Surrogate-model predictions

alpha-Al2O3 (R-3c), Fe on Al's site next to interstitial H by estimated HSE06 (remark: shallow levels aren't counted) → transition level (0/2-) above Ev 5.92 eV